Estimates for ideal, clean interfaces

crystal & functional & remark & separation work [J m⁻²] \\
\hline
AgScSe2 (10-10) (P-3m1) on PdF4 (110) (Fdd2) & ML-predicted r²SCAN+rVV10 & - & 1.84 \\
Ir3Si4 (100) (Pnma) on Nb3Au (100) (Pm-3n) & ML-predicted r²SCAN+rVV10 & - & 4.23 \\
PdCu3 (111) (Pm-3m) on FeNi3 (111) (Pm-3m) & ML-predicted r²SCAN+rVV10 & - & 4.18 \\
Ta2C (10-10) (P-3m1) on W2C (010) (Pbcn) & ML-predicted r²SCAN+rVV10 & - & 5.79 \\
F-43m AlAs(110) on Pnma CaH2(011) & ML-predicted r²SCAN+rVV10 & - & 1.27 \\
I-4 Cu2ZnGeTe4(001) on Pa-3 RuSe2(100) & ML-predicted r²SCAN+rVV10 & - & 1.2 \\
Au (111) (Fm-3m) on Sn (110) (I41/amd) & ML-predicted r²SCAN+rVV10 & - & 1.81 \\
Pt (100) (Fm-3m) on TiO2 (101) (I41/amd) & ML-predicted r²SCAN+rVV10 & this method failed a lab check: work of separation & 1.02 \\
SnO2 (100) (P42/mnm) on Ag2GeS3 (100) (Cmc21) & ML-predicted r²SCAN+rVV10 & - & 0.3 \\
HoS (100) (Fm-3m) on ZrO2 (100) (P42/nmc) & ML-predicted r²SCAN+rVV10 & this method failed a lab check: work of separation & 1.28 \\
WP2 (010) (Cmc21) on B (01-12) (R-3m) & ML-predicted r²SCAN+rVV10 & this method failed a lab check: work of separation & 3.49 \\
Fe4N (100) (Pm-3m) on ZrO2 (100) (P42/nmc) & ML-predicted r²SCAN+rVV10 & this method failed a lab check: work of separation & 2.36 \\
AuSn (10-11) (P63/mmc) on SrS (100) (Fm-3m) & ML-predicted r²SCAN+rVV10 & this method failed a lab check: work of separation & 0.78 \\
Hf (10-10) (P63/mmc) on Pt (100) (Fm-3m) & ML-predicted r²SCAN+rVV10 & - & 6.74 \\
AlInN2 (110) (Pmc21) [wurtzite (10-10)] on La2Pd2O5 (100) (P42/m) & ML-predicted r²SCAN+rVV10 & - & 2.07 \\
P63/mmc Hf(10-10) on I41/a CaMoO4(101) & ML-predicted r²SCAN+rVV10 & this method failed a lab check: work of separation & 1.84 \\
Zr2InN (0001) (P63/mmc) on ZnAl2O4 (111) (Fd-3m) & ML-predicted r²SCAN+rVV10 & this method failed a lab check: work of separation & 3.14 \\
AgInSe2 (101) (I-42d) on BN (0001) (P63/mmc) & ML-predicted r²SCAN+rVV10 & - & 0.24 \\
C2/m NbAs2(20-1) on I41/a SrZnF4(101) & ML-predicted r²SCAN+rVV10 & this method failed a lab check: work of separation & 0.89 \\
Fd-3m LuIr2(110) on P213 CoSi(100) & ML-predicted r²SCAN+rVV10 & - & 4.35 \\
CrSBr (001) (Pmmn) on RbAgO (101) (I4/mmm) & ML-predicted r²SCAN+rVV10 & - & 0.28 \\
TaN (10-11) (P-6m2) on BeTe (110) (F-43m) & ML-predicted r²SCAN+rVV10 & this method failed a lab check: work of separation & 2.06 \\
Pm-3m VIr3(110) on P4/mmm CoPt(100) & ML-predicted r²SCAN+rVV10 & - & 6.52 \\
MgAu (110) (Pm-3m) on MgI2 (0001) (P-3m1) & ML-predicted r²SCAN+rVV10 & this method failed a lab check: work of separation & 0.28 \\